Ga2ThBr6 (space group Pbam) by ML-r²SCAN+rVV10 → effective mass of holes 1.38 m_e
ThCr4C4 (space group I4/m), neutral V_C defect, under carbon-rich conditions by ML-DFT-r2SCAN → defect formation enthalpy ΔH_f 1.76 eV